- GaTiVO6 in P4_2nm: ML-r2SCAN+U average electron effective mass 2.02 m_0
- Ca4AlGaCu2 in Fm-3m: ML-r2SCAN+rVV10 formation energy -0.19 eV/atom
- Ca3Sc2Si3O12 in P21/m: ML-DFT (r2SCAN) shear modulus 69 GPa
- solid solution of fluorine in aluminum at a temperature of 700 K: ML-DFT (r2SCAN) intergranular segregation free energy -0.74 eV
- Mg(H2PO4)2·2H2O in P2_1/c: ML-r2SCAN+U+rVV10 (remark: without LO-TO splitting) top zone-centre optical mode 3512 cm^-1
- LiEuPS4 in I41/acd: ML-r2SCAN and r2SCAN+rVV10 optical dielectric constant 4.88
- Y3Fe2Si3(100) surface in Cmcm: ML-DFT (r2SCAN) vacuum work function 3.77 eV
- interface between Sc3Re and amorphous zirconia: ML-DFT (r2SCAN) (remark: a learned potential made the glass; this method failed a lab check) EWF 3.57 eV
- LaFe2ScO6 in R3: ML-r2SCAN+U bulk modulus B_0 174 GPa
- C26H36N2O10Zn in C2: ML-r2SCAN+rVV10 average electron effective mass 10.5 m_0
- amorphous SiO2/HfO2 with an oxide layer of 50% La and 50% Th: ML-DFT (r2SCAN) (remark: a learned potential made the glass; this method failed a lab check; the HfO2 is largely crystalline) ΔV_T -0.515 V
- K2PbUTe4 in P2/m: ML-r2SCAN+rVV10 bulk modulus B_0 27.9 GPa
- P63/mmc Er(0001) on P-4m2 CdZnTe2(100) [zincblende (110)]: ML-r2SCAN+rVV10 (remark: this method failed a lab check) ideal work of separation 1.82 J/m²
- Ca2RhGa2 in C2/m: ML-DFT (r2SCAN) shear modulus 25.5 GPa
- bilayer Sn2LuS2: ML-r2SCAN+rVV10 (remark: this method failed a lab check) W_sep 0.375 J/m²
- a-Si–Te–S (14 at.% Si, 72 at.% Te and 14 at.% S): ML-r2SCAN+D3 (remark: a learned potential made the glass) formation energy per atom -0.03 eV/atom
- amorphous Ag26S74: ML-r2SCAN+rVV10 (remark: a learned potential made the glass) dens. 3.98 g/cm³
- C11H21NO7(100) surface in P2_1: ML-DFT (r2SCAN) surface energy 0.12 J/m²
- a-Te0.51Nb0.27Ta0.11Ti0.11Ox: ML-r2SCAN+rVV10 (remark: a learned potential made the glass) dens. 5.33 g/cm³
- interface between largely disordered Mg3Mo and amorphous alumina, with 2 interfacial O atoms per nm²: ML-DFT (r2SCAN) (remark: a learned potential made the glass; this method failed a lab check) EWF 3.32 eV
- CsSn2Br5 in I4/mcm: ML-r2SCAN+rVV10 (remark: without LO-TO splitting) top zone-centre optical mode 173 cm^-1
- boron suboxide (01-12) covered by calcium titanate (010): ML-r2SCAN+rVV10 with HSE06 band edges valence band lineup (CaTiO3 measured from B6O) -2.07 eV
- Nd2ScN3 in Pnma: ML-DFT (r2SCAN) shear modulus 81 GPa
- C13H11Ag2NO3S2 in P-1: ML-r2SCAN+rVV10 formation energy -0.13 eV/atom